According to ML-r2SCAN+rVV10 with HSE06 band edges, BaH2(011) deposited on AlF3(01-12) has a valence band lineup (film measured from the substrate) of 5.5 eV.

At the ML-r2SCAN with HSE06 band edges level, a vacant Al site in Al2CaSe4 in Fddd (under the most favorable growth conditions for the defect) (remark: further charges may be stable) shows a defect formation enthalpy with the Fermi energy at midgap of 1.3 eV.

According to ML-r²SCAN, AgGe32Si31 in P-43m has a ħω_p of 1.7 eV.

According to ML-r2SCAN+rVV10, LiSbSe in P4/nmm has a predicted Eg of 0.0 eV.

According to ML-r2SCAN+rVV10, glassy (ZrO2)0.591(Y2O3)0.181(La2O3)0.161(SiO2)0.067 (remark: a learned potential made the glass) has a formation energy of -3.7 eV/atom.

According to ML-r2SCAN+rVV10 with HSE06 band edges, YScO3(110) covered by Ni3P(110) (remark: this method failed a lab check) has an n-type SBH of 3.2 eV.

According to ML-r²SCAN, Gd2Pr2SrO7 in P21 (remark: 4f levels left out) has a predicted Eg of 4.2 eV.

At the ML-r2SCAN with HSE06 band edges level, substitutional Mo on the W site in WSc2O6 in P212121 (remark: further charges may be stable) shows an acceptor ionization energy (-/0) of 3.6 eV.

According to ML-r2SCAN+rVV10 with HSE06 band edges, LaN(100) covered by In(001) (remark: this method failed a lab check) has an n-type SBH of -0.5 eV.

According to ML-r²SCAN, MnCu2S3 in Cm has a ΔEf of -0.5 eV/atom.

According to ML-r2SCAN, quasi-harmonic to first order, AgBeC2Se2 in P4/mmm has a r²SCAN orientation-averaged coefficient of linear thermal expansion at room temperature of 11 10⁻⁶/K.

According to ML-r²SCAN, InAu4Hf in C2/m has a ħω_p of 4.3 eV.

According to an ML model of a dielectric-dependent hybrid + spin-orbit coupling, the interface of PbTiO3 with SrTixGe1−xO3 (x = 0.75), (001) orientation, at the in-plane lattice constant of NdGaO3 (remark: this method failed a lab check) has a conduction band lineup (second layer measured from the first layer) of 0.2 eV.

According to ML-r²SCAN, HgPdF6 in R-3 (300 K) has a lattice thermal conductivity κl in the absence of isotopic disorder of 1.9 W/mK.

According to ML-r2SCAN+rVV10 with HSE06 band edges, a Pd(111)/SnO(001) stack has an n-type SBH of -0.1 eV.

At the ML-HSE06 + spin-orbit coupling level, the interface of Zn0.25Cd0.3125Mg0.4375S with ZnxMg1−xS (x = 0.875), (001) orientation, at the in-plane lattice constant of Zn0.6875Cd0.3125S (remark: this method failed a lab check) shows a valence band lineup (first layer measured from the second layer) of -0.3 eV.

According to ML-r2SCAN+D3, glassy Ge22Te13Se59S6 (at.%) (remark: a learned potential made the glass) has a formation energy of -0.1 eV/atom.

According to ML-r²SCAN, Sn2Ga3Y3 in Cmcm has a ħω_p of 2.8 eV.

According to ML-r2SCAN+rVV10, the TaFeTe3 bilayer (remark: this method failed a lab check) has a work of separation of 0.33 J/m2.

At the ML-r2SCAN+U, with HSE06's ε∞ level, Mn2Ac3NaO9 in P-3m1 shows a static dielectric constant κ of 34.

According to ML-r²SCAN, Al6Si2O13 in Pc (temperature: 300) has an isotope-pure κph at room temperature, averaged over directions (BTE, r2SCAN) of 19 W/mK.

According to ML-r2SCAN+rVV10, Pt2PbGeTe4 in I-42m has a ΔEf of -0.3 eV/atom.

At the ML-r2SCAN+rVV10 with HSE06 band edges level, Sb2Te2Se(0001) covered by LaPt2(100) (remark: this method failed a lab check) shows an n-type SBH of -0.1 eV.

According to ML-HSE06 on a learned potential's paths, Va_Mg migration in Mg7HgTe8 in F-43m (ion charge: 2, path: the easiest) has a diffusion energy barrier of 0.8 eV.